Estimated by a model fitted to DFT

## monoclinic HfO2, H_i defect next to the Sn_Hf substitutional defect
surrogate HSE06 results
binding energy (positive if they attract) (between neutral defects): 1.13 eV

## 3C-SiC (F-43m), Al on the C site next to Cu at a C site
ML-estimated HSE06 results
remark: shallow levels aren't counted
transition level above valence band (0/-1): 1.28 eV

## m-ZrO2, Ag_Zr-S_O complex
estimated HSE06 results
binding energy (positive if they attract) (between neutral defects): 3.71 eV

## alpha-Al2O3, Br_O-N_O complex
surrogate HSE06 results
binding energy, neutral complex from neutral partners: 5.58 eV

## hexagonal GaN, Sn-on-Ga substitution next to the Mn_i defect
estimated HSE06 results
binding energy (positive if they attract) (Sn_Ga(+1) + Mn_i(0) + e⁻ → Sn_Ga–Mn_i(0)): 0.1 eV